amorphous TaYO4 on InGaSb2 was studied in ML-r²SCAN with hybrid band edges (remark: a learned potential made the glass; this method failed a lab check), where its electron barrier height equals 2.56 eV.